Predictions of a model fitted to DFT for possibly hypothetical materials.

When the PbTi0.75Hf0.25O3/LaLu0.25Al0.75O3 interface on a (001) SrTiO3 substrate is calculated with an ML model of a dielectric-dependent hybrid with spin–orbit coupling (remark: this method failed a lab check), the electron barrier from the first layer into the second is 2.81 eV.
We ran ML-r2SCAN+rVV10 on bilayer PbBi2Se4 (remark: this method failed a lab check) and found that its work of separation is 0.294 J/m².